Surrogate-model predictions

rutile GeO2, Si on Ge's site next to interstitial K by surrogate HSE06 => binding energy of the +1 complex 0.13 eV
crystalline InGaZnO4, with Ga and Zn ordered in rows, Ca on Zn's site next to a vacancy of Ga by surrogate HSE06 => binding energy (positive if they attract) (Ca_Zn(0) + v_Ga(-3) → Ca_Zn–v_Ga(-3)) 0.24 eV
cubic BN, Zn at a site normally held by B as a nearest neighbour of Sb substituting for B by ML-estimated HSE06 => neutral complex dissociation energy 3.9 eV
4H-silicon carbide, diffusion of carbon-site vanadium via carbon vacancies, singly positive by ML-predicted HSE06 => migration barrier 5.35 eV
diamond cubic Si in Fd-3m, Bi_Si-Cu_i complex by ML-HSE06 (remark: shallow levels aren't counted) => position of the +2/+1 level above the VBM 0.62 eV
cubic Sc2O3 in Ia-3, Be_Sc substitution next to Ta replacing a Sc atom by ML-predicted HSE06 => binding energy (positive if they attract) (Fermi level at the conduction band's bottom) 0.03 eV
SnO2 in P42/mnm, vanadium migration by the interstitial mechanism, rutile, charge +5 by ML-DFT-r2SCAN => migration barrier 0.64 eV
2H-WS2, complex of O in place of one S atom and a Li_i interstitial by ML-HSE06 => defect-pair binding energy for O_S(0) + Li_i(+1) → O_S–Li_i(+1) 0.06 eV
hafnium oxide in P2_1/c, interstitial vanadium diffusion, monoclinic, +2 charge state by ML-estimated DFT-r2SCAN => migration barrier 2.97 eV
α-Al2O3, Cl_O-Li_Al pair by ML-estimated HSE06 => binding energy associated with Cl_O(+1) + Li_Al(+1) → Cl_O–Li_Al(+2) 1.43 eV
tetragonal SrTiO3, nearest-neighbor pair of a nitrogen atom at an interstitial site and lutetium replacing a titanium atom by ML-predicted HSE06 (remark: shallow levels aren't counted) => thermodynamic charge transition level (-1/-2) from the valence band 2.21 eV
hexagonal GaN, C_Ga substitutional defect and one Li atom in an interstitial position on neighbouring sites by ML-HSE06 => binding energy associated with C_Ga(+1) + Li_i(+1) + 2 e⁻ → C_Ga–Li_i(0) 0.95 eV
zinc-blende SiGe, complex of Mg replacing a Si atom and O replacing a Si atom, an ordered alloy by ML-estimated HSE06 => binding energy of the pair in charge state 0 1.5 eV
zinc-blende AlAs, complex of an extra, interstitial Cl atom and interstitial O by estimated HSE06 => energy gain upon Cl_i(-1) + O_i(0) → Cl_i–O_i(-1) 0.48 eV
Cu in Fm-3m, La on Cu moving with a neighbouring V_Cu, fcc by ML-estimated r2SCAN => migration barrier 1.36 eV
wurtzite ZnO in P63mc, Mo on Zn's site next to interstitial Li by estimated HSE06 (remark: shallow levels aren't counted) => ε(+3/+2) referenced to the valence band edge 1.34 eV
hexagonal La2O3 in P-3m1, nearest-neighbor pair of substitutional Mg on the La sublattice and C substituting for O by surrogate HSE06 => binding energy, neutral complex from neutral partners 3.2 eV
wurtzite AlN, Cl at a site normally held by N immediately neighbouring the H interstitial by surrogate HSE06 (remark: shallow levels aren't counted) => +1/-1 level relative to the VBM 5.39 eV
fluorite CaF2, 1NN complex of a single Se atom replacing F with the Sb_Ca substitutional defect by surrogate HSE06 (remark: shallow levels aren't counted) => charge transition level (+3/+2) below the conduction band minimum 8 eV
beta-Ga2O3 in C2/m, Mg_Ga-Ga_i complex by estimated HSE06 => pair binding energy for a Fermi level at the conduction band's bottom 0.77 eV
zircon-type HfSiO4, 1NN complex of a single Cd atom replacing Si with Nb occupying one Si site by estimated HSE06 (remark: shallow levels aren't counted) => thermodynamic charge transition level (+1/0) from the valence band 1.08 eV
bixbyite In2O3, Sc on In's site next to Zn on In's site by ML-HSE06 (remark: shallow levels aren't counted) => 0/-1 level relative to the VBM 0.99 eV
Si2N2O in Cmc21, copper migration by the interstitial mechanism, orthorhombic, charge +2 by ML-estimated r2SCAN => hopping barrier for long-range diffusion 0.43 eV
Hf0.5Zr0.5O2 in hafnia's polar orthorhombic form, with Hf and Zr in alternate (001) planes, Sc on Hf's site next to Y on Hf's site by ML-estimated HSE06 => binding energy with pair and constituents neutral 0.9 eV